Neural-network predictions for real and hypothetical materials:

1. amorphous Si96Al2Ge2 oxide: ML-r2SCAN (remark: a learned potential made the glass) static dielectric constant 3.81
2. amorphous Ti68Ge18Pb14 oxide: ML-r2SCAN (remark: a learned potential made the glass) static dielectric constant 23.6
3. Ge12.3Zr11.6Al11.3O64.8 glass: ML-r2SCAN (remark: a learned potential made the glass) static dielectric constant 12.3
4. amorphous Al39Ti30Hf16Zr15 oxide: ML-r2SCAN (remark: a learned potential made the glass) static dielectric constant 17.8
5. amorphous Sn42Ta38Ga20 oxide: ML-r2SCAN (remark: a learned potential made the glass) static dielectric constant 15.0
6. Hf19.3Ti14O66.7 glass: ML-r2SCAN (remark: a learned potential made the glass) static dielectric constant 22.8
7. amorphous Al44Co36Si20 oxynitride with 18% N: ML-r2SCAN (remark: a learned potential made the glass) static dielectric constant 9.4
8. Si30.8K5O64.2 glass: ML-r2SCAN (remark: a learned potential made the glass) static dielectric constant 4.71
9. Sr47.5Si3.6O37.7N11.3 glass: ML-r2SCAN (remark: a learned potential made the glass) static dielectric constant 15.3
10. Hf9.8Sc9.1La8.8Nb7.4O64.9 glass: ML-r2SCAN (remark: a learned potential made the glass) static dielectric constant 22.2
11. Al13.3Si10.7B7.2Zr6.9O53.8N8 glass: ML-r2SCAN (remark: a learned potential made the glass) static dielectric constant 8.4
12. Al35.1P3.5O61.4 glass: ML-r2SCAN (remark: a learned potential made the glass) static dielectric constant 7.8
13. amorphous W37Ga29Si27Al7 oxide: ML-r2SCAN (remark: a learned potential made the glass) static dielectric constant 6.90
14. amorphous In80W11Zn9 oxide: ML-r2SCAN (remark: a learned potential made the glass) static dielectric constant 17.3
15. Sn22.6In7.3Si3.1Ga1.7O65.2 glass: ML-r2SCAN (remark: a learned potential made the glass) static dielectric constant 13.9
16. Al30.9Si4.9W4.9O36.2N23.1 glass: ML-r2SCAN (remark: a learned potential made the glass) static dielectric constant 10.1
17. Ta23.8Ti3.2Hf2.3O70.6 glass: ML-r2SCAN (remark: a learned potential made the glass) static dielectric constant 19.7
18. amorphous Al65Sc35 oxide: ML-r2SCAN (remark: a learned potential made the glass) static dielectric constant 12.2
19. amorphous Al57Mo30B13 oxide: ML-r2SCAN (remark: a learned potential made the glass) static dielectric constant 9.1
20. amorphous Hf56Ta21La14Sc9 oxide: ML-r2SCAN (remark: a learned potential made the glass) static dielectric constant 20.2
21. Hf23.4Sr9.5Zr3.6O63.5 glass: ML-r2SCAN (remark: a learned potential made the glass) static dielectric constant 17.2
22. Zr26.9Ta5.5O67.6 glass: ML-r2SCAN (remark: a learned potential made the glass) static dielectric constant 23.6
23. amorphous W75B25 oxynitride with 49% N: ML-r2SCAN (remark: a learned potential made the glass) static dielectric constant 15.4
24. silicon-antimony-selenium-sulfur glass (14 at.% Si, 34 at.% Sb, 49 at.% Se and 3 at.% S): ML-r2SCAN (remark: a learned potential made the glass) static dielectric constant 16.4